# Output of a DFT surrogate for materials that may not exist

| formula | symmetry | case | theory | remark | result |
|---|---|---|---|---|---|
| a-HfSiO4 with a crystalline RuAl overlayer, with 4.5 interfacial O atoms per nm² | - | - | ML-r2SCAN | a learned potential made the glass | ideal work of separation with unrelaxed surfaces 1.6 J/m^2 |
| AlB15As8P8 | C2 | (10-1) surface | ML-r2SCAN | - | surface formation energy 1.7 J/m^2 |
| InZn2O2N | P-1, No. 2 | hydrogen interstitial | ML-r2SCAN with HSE06 band edges | further charges may be stable | donor level (+/0) above E_v 1.6 eV |
| Zr2SnC (zirconium tin carbide) | P63/mmc, No. 194 | - | ML-PBEsol with spin–orbit coupling | - | electrical resistivity at 300 K 16 μΩ cm |
| HgRaO2 | Pnma, No. 62 | - | ML-r2SCAN | - | static dielectric constant ε_0 11 |
| Zn2SnPt3 | Cmcm, No. 63 | - | ML-r2SCAN+rVV10 | - | formation energy -0.5 eV per atom |
| BaAu2InBi | I-4m2 | - | ML-r2SCAN | - | intraband plasma frequency 4.3 eV |
| VRbSi2O8 | Cm, No. 8 | - | ML-r2SCAN+U | - | average electron effective mass 13 m_0 |
| AlMg2AuCa | Imm2, No. 44 | - | ML-r2SCAN | - | bulk modulus 53 GPa |
| Cu14Ca13 | P4/mmm, No. 123 | pair of Cu_Ca and Ca_Cu antisite defects, charge: 0 | ML-r2SCAN | - | formation energy of a close antisite pair 1.6 eV |
| BaMn2P2 | I4/mmm | interstitial Mn | ML-HSE06 | further charges may be stable | donor level (+/0) above E_v 1.0 eV |
| monolayer SnS2 on Os(0001) | - | - | ML-r2SCAN+rVV10 | - | work of separation without relaxation 5.9 J/m^2 |
| V5P2Te4 (2L) | - | - | ML-r2SCAN+rVV10 | this method failed a lab check | energy per unit area required to separate the layers 0.37 J/m^2 |
| TiPd2Ge | Pnma | - | ML-r2SCAN | - | formation energy -0.6 eV per atom |
| GaAsSb (81.25% Sb)/InSb interface, pseudomorphic on InAs0.5Sb0.5(001) | - | - | ML-HSE06 with spin–orbit coupling | this method failed a lab check | CBM of InSb relative to GaAs0.1875Sb0.8125 0.2 eV |
| Fm-3m YH2(111) on I4/mmm Ba4Sb2O(001) | - | - | ML-r2SCAN+rVV10 with HSE06 band edges | this method failed a lab check | electron barrier height -0.1 eV |
| β-(Al0.75Ga0.25)2O3/β-(Al0.625Ga0.375)2O3 interface, pseudomorphic on β-Al0.25Ga1.75O3(001) | - | - | an ML model of a dielectric-dependent hybrid with spin–orbit coupling | this method failed a lab check | VBM of β-Al1.5Ga0.5O3 relative to β-Al1.25Ga0.75O3 -0.1 eV |
| Ni2In on AlGaN2(0001) | - | - | ML-r2SCAN with HSE06 band edges | this method failed a lab check | electron barrier height 1.5 eV |
| GaSb(110) contacted by Ti5Si3 | - | - | ML-r2SCAN | - | specific interface energy γ_i 1.0 J/m^2 |
| GaN(10-10) contacted by Re3B | - | - | ML-r2SCAN | - | specific interface energy γ_i 2.7 J/m^2 |
| amorphous Zn61As39 oxide | - | - | ML-r2SCAN+rVV10 | a learned potential made the glass | mass density ρ_m 5.0 g/cm³ |
| Ga2Y6Rb2Fr9I33 | P2, No. 3 | - | ML-HSE06 | - | predicted bandgap energy 2.3 eV |
| In2SbSe5(112) surface | C2/m, No. 12 | from the bulk band edges | ML-r2SCAN | - | VBM depth below vacuum 5.6 eV |
| P4O6 (phosphorus trioxide) | Fd-3m, No. 227 | (551) face | ML-r2SCAN | - | surface formation energy 0.0 J/m^2 |